amorphous Si23As14Se63; an ML model of a learned potential; mass density (ρ) 3.36 g/cm3